A fitted model's guesses for possibly hypothetical materials:

When La3AsTe2 in Immm, orthorhombic is calculated with ML-r2SCAN+rVV10, the plasma frequency is 4.0 eV.